These calculated values have been blurred a little, so none is exact

approximate HSE06 run on 4H-CSi, carbon–silicon divacancy (V(C)–V(Si)) finished: transition level above valence band (-2/-3) = 3.15 eV
approximate HSE06 run on o-HfO2 in No. 29, oxygen divacancy (V(O)–V(O)) finished: binding energy (positive if they attract) (v_O(+2) + v_O(+2) → v_O–v_O(+4)) = -0.44 eV
approximate HSE06 run on α-Al2O3 in R-3c, Cl on O's site next to a vacancy of Al (remark: Cl_O–v_Al can rearrange into a lower defect; v_Al can rearrange into a lower defect) finished: binding energy (positive if they attract) (Cl_O(+1) + v_Al(-2) → Cl_O–v_Al(-1)) = 3.1 eV
approximate r2SCAN run on wurtzite GaN, Br interstitial migration, charge state -1 finished: migration barrier (in all three dimensions) = 1.64 eV
approximate HSE06 run on diamond cubic Si in No. 227, Pt-Sb pair (Pt(Si)–Sb(Si)) finished: binding energy (positive if they attract) (Pt_Si(0) + Sb_Si(+1) → Pt_Si–Sb_Si(+1)) = 0.29 eV
approximate HSE06 run on alpha-quartz SiO2 in P3221, B on Si's site next to B on Si's site finished: binding energy (positive if they attract) (Fermi level at the conduction band's bottom) = -1.92 eV